P2/c ScNbO4(010) on P63mc AlN(11-20)
functional: ML-r2SCAN+rVV10 with HSE06 band edges
conduction offset (film less substrate): -1.95 eV

rhombohedral chromium(III) chloride (0001) deposited on rhombohedral Ba₃As₂O₈ (0001)
functional: ML-r2SCAN+rVV10 with HSE06 band edges
conduction offset (film less substrate): -4.42 eV

P63/mmc BaAgP(10-10) on P63/mmc MoSe2(0001)
functional: ML-r2SCAN+rVV10 with HSE06 band edges
conduction offset (film less substrate): 0.48 eV

monoclinic zinc metasilicate (100) deposited on hexagonal molybdenum ditelluride (0001)
functional: ML-r2SCAN+rVV10 with HSE06 band edges
conduction offset (film less substrate): 2.61 eV

Fm-3m SrO(100) on P21/m ZrSe3(001)
functional: ML-r2SCAN+rVV10 with HSE06 band edges
conduction offset (film less substrate): 3.76 eV

hexagonal aluminum nitride (112̄0) deposited on tetragonal CuBSe₂ (103)
functional: ML-r2SCAN+rVV10 with HSE06 band edges
conduction offset (film less substrate): 1.26 eV

cubic barium stannate (100) deposited on half-Heusler YNiSb (100), lattice match 3
functional: ML-r2SCAN+rVV10 with HSE06 band edges
conduction offset (film less substrate): -1.02 eV

orthorhombic scandium(III) sulfide (001) deposited on olivine-type calcium orthogermanate (101)
functional: ML-r2SCAN+rVV10 with HSE06 band edges
conduction offset (film less substrate): -1.31 eV